Machine-learning estimates, not calculations

alpha-quartz SiO2, complex formed by an interstitial F atom and a Se substitutional on O (F_i–Se_O) / estimated HSE06 (remark: shallow levels aren't counted) / transition level above valence band (0/-1): 3.44 eV
monoclinic HfO2, complex formed by a Hf vacancy defect and a Mn substitutional on Hf (v_Hf–Mn_Hf) / ML-estimated HSE06 (remark: shallow levels aren't counted) / transition level above valence band (-6/-7): 5.67 eV
3C-SiC (F-43m), complex formed by an interstitial Cu atom and a Si vacancy defect (Cu_i–v_Si) / ML-predicted HSE06 (remark: shallow levels aren't counted) / transition level above valence band (0/-1): 1.84 eV